Surrogate-model predictions

At the surrogate hybrid DFT (HSE06) level, Cl incorporated on the P sublattice neighboring Nb incorporated on the In sublattice (Cl(P)–Nb(In)) in zinc-blende indium(III) phosphide (F-43m) shows an E_b for Cl(P)^{•} + Nb(In)^{×} ⇌ (Cl(P)-Nb(In))^{•} (energy cost of separating the pair) of 0.68 eV.

At the ML-hybrid DFT (HSE06) level, Cl incorporated on the C sublattice neighboring Sn incorporated on the C sublattice (Cl(C)–Sn(C)) in 4H-silicon carbide (remark: shallow levels aren't counted) shows a (+/2+) level's depth below the conduction band minimum of 1.03 eV.

At the ML-predicted DFT (r2SCAN) level, Cr migration by the interstitial mechanism in Si (Fd-3m) (diamond-cubic, charge +1) shows a migration barrier of 0.75 eV.

According to estimated hybrid DFT (HSE06), Fe incorporated on the Ga sublattice neighboring Re incorporated on the Ga sublattice (Fe(Ga)–Re(Ga)) in wurtzite gallium(III) nitride (P6_3mc) (remark: shallow levels aren't counted) has a (-/0) level relative to the valence band maximum of 2.91 eV.

According to ML-estimated hybrid DFT (HSE06), Mg on Al's site next to S on O's site in alpha-Al2O3 (R-3c) has an E_b for Mg(Al)^{•} + S(O)^{••••} ⇌ (Mg(Al)-S(O))^{•••••} (energy cost of separating the pair) of 2.51 eV.

At the surrogate DFT (r2SCAN) level, interstitial As diffusion in rhombohedral lithium tantalate (-1 charge state) shows a migration barrier of 0.73 eV.

According to estimated hybrid DFT (HSE06), Hf incorporated on the Be sublattice neighboring a native O interstitial (Hf(Be)–O(i)) in wurtzite beryllia (P6_3mc) has an E_b for n-type limit, E_F = E_c (energy cost of separating the pair) of 1.33 eV.

At the ML-hybrid DFT (HSE06) level, B incorporated on the Si sublattice neighboring a F interstitial defect (B(Si)–F(i)) in zirconium orthosilicate (I4_1/amd) shows an E_b for neutral defects (energy cost of separating the pair) of 1.68 eV.

According to ML-predicted hybrid DFT (HSE06), Li incorporated on the W sublattice neighboring Nb incorporated on the W sublattice (Li(W)–Nb(W)) in tungstenite (tungsten disulphide) (P6_3/mmc) (remark: shallow levels aren't counted) has a (2-/-) level relative to the valence band maximum of 0.71 eV.

At the ML-predicted hybrid DFT (HSE06) level, Hf on Si's site next to Y on Si's site in α-quartz SiO2 (P3221) (remark: shallow levels aren't counted) shows a (0/+) level relative to the valence band maximum of 1.18 eV.

At the surrogate DFT (r2SCAN) level, interstitial As diffusion in tetragonal STO (+5 charge state) shows a migration barrier of 1.84 eV.

At the ML-hybrid DFT (HSE06) level, Be incorporated on the Si sublattice neighboring S incorporated on the N sublattice (Be(Si)–S(N)) in beta-silicon nitride (P6_3/m) shows an E_b for neutral defects (energy cost of separating the pair) of 5.95 eV.

According to ML-estimated hybrid DFT (HSE06), Br incorporated on the Te sublattice neighboring a N interstitial defect (Br(Te)–N(i)) in zinc-blende cadmium telluride (remark: shallow levels aren't counted) has a (+/2+) level relative to the valence band maximum of 0.09 eV.

According to ML-estimated hybrid DFT (HSE06), K incorporated on the Hf sublattice neighboring La incorporated on the Hf sublattice (K(Hf)–La(Hf)) in o-hafnia (Pca2_1) (remark: shallow levels aren't counted) has a (-/0) level relative to the valence band maximum of 1.14 eV.

According to ML-estimated hybrid DFT (HSE06), S incorporated on the O sublattice neighboring Y incorporated on the Zn sublattice (S(O)–Y(Zn)) in wurtzite zinc(II) oxide (P6_3mc) has an E_b for p-type limit, E_F = E_v (energy cost of separating the pair) of -0.34 eV.

At the ML-hybrid DFT (HSE06) level, As migration by the vacancy mechanism in Y2O3 (Ia-3) (bixbyite, on O's site, paired with a vacancy of O, charge +1) shows a migration barrier of 2.22 eV.

At the ML-predicted hybrid DFT (HSE06) level, Y on Ga's site next to Zn on Ga's site in beta-Ga2O3 (C2/m) shows an E_b for n-type limit, E_F = E_c (energy cost of separating the pair) of 0.07 eV.

According to surrogate hybrid DFT (HSE06), B incorporated on the La sublattice neighboring a Ni interstitial defect (B(La)–Ni(i)) in hexagonal lanthana has an E_b for B(La)′′ + Ni(i)′ ⇌ (B(La)-Ni(i))′′′ (energy cost of separating the pair) of 1.65 eV.

At the ML-estimated hybrid DFT (HSE06) level, Cl incorporated on the O sublattice neighboring a Ni interstitial defect (Cl(O)–Ni(i)) in m-zirconium dioxide shows an E_b for Cl(O)^{•} + Ni(i)^{••} ⇌ (Cl(O)-Ni(i))^{•••} (energy cost of separating the pair) of -0.06 eV.

At the ML-estimated hybrid DFT (HSE06) level, an In vacancy defect neighboring a native O interstitial (Vac(In)–O(i)) in IGZO (P2/m) (ordered alloy) shows an E_b for Vac(In)′′ + O(i)^{×} ⇌ (Vac(In)-O(i))′′ (energy cost of separating the pair) of 1.64 eV.

At the ML-hybrid DFT (HSE06) level, S incorporated on the O sublattice neighboring a Li interstitial defect (S(O)–Li(i)) in cassiterite (stannic oxide) (remark: shallow levels aren't counted) shows a (3+/5+) level relative to the valence band maximum of 0.55 eV.

At the ML-predicted hybrid DFT (HSE06) level, C incorporated on the Mg sublattice neighboring a Mg vacancy defect (C(Mg)–Vac(Mg)) in magnesia (Fm-3m) shows an E_b for C(Mg)^{••} + Vac(Mg)′′ ⇌ (C(Mg)-Vac(Mg))^{×} (energy cost of separating the pair) of 2.72 eV.

According to ML-estimated hybrid DFT (HSE06), Cl on Sb's site next to interstitial K in zinc-blende GaSb (F-43m) (remark: shallow levels aren't counted) has a (+/3+) level relative to the valence band maximum of 0.1 eV.

According to estimated hybrid DFT (HSE06), vacancy-mediated Mn diffusion on the Zn sublattice in zinc-blende ZnSe (neutral) has a migration barrier of 1.6 eV.

According to ML-estimated hybrid DFT (HSE06), Be incorporated on the Al sublattice neighboring Fe incorporated on the Al sublattice (Be(Al)–Fe(Al)) in wurtzite aluminum nitride has an E_b for Be(Al)′ + Fe(Al)′ ⇌ (Be(Al)-Fe(Al))′′ (energy cost of separating the pair) of -0.43 eV.

At the surrogate DFT (r2SCAN) level, interstitial As diffusion in rutile germania (-1 charge state) shows a migration barrier of 0.96 eV.

At the ML-hybrid DFT (HSE06) level, Sr incorporated on the Zr sublattice neighboring a Fe interstitial defect (Sr(Zr)–Fe(i)) in ordered Hf0.5Zr0.5O2 (Pc) (ordered alloy) (remark: shallow levels aren't counted) shows a (4-/3-) level relative to the valence band maximum of 5.47 eV.

According to surrogate hybrid DFT (HSE06), a F interstitial defect neighboring a vanadium interstitial defect in c-boron nitride (remark: shallow levels aren't counted) has a (+/2+) level relative to the valence band maximum of 1.76 eV.

At the ML-predicted hybrid DFT (HSE06) level, I on Ge's site next to interstitial Mn in diamond-cubic Ge (Fd-3m) (remark: shallow levels aren't counted) shows a (+/2+) level relative to the valence band maximum of 0.43 eV.

According to ML-predicted hybrid DFT (HSE06), N incorporated on the Ge sublattice neighboring Sn incorporated on the Ge sublattice (N(Ge)–Sn(Ge)) in zinc-blende Si0.5Ge0.5 (ordered alloy) (remark: shallow levels aren't counted) has a (-/0) level relative to the valence band maximum of 0.73 eV.

According to ML-predicted DFT (r2SCAN), interstitial Co diffusion in orthorhombic yttrium trifluoride (neutral) has a migration barrier of 0.58 eV.

At the ML-estimated hybrid DFT (HSE06) level, Sn incorporated on the In sublattice neighboring a N interstitial defect (Sn(In)–N(i)) in CuAu-type In0.5Ga0.5As (ordered alloy) shows an E_b for Sn(In)^{•} + N(i)^{×} ⇌ (Sn(In)-N(i))^{•} (energy cost of separating the pair) of 0.19 eV.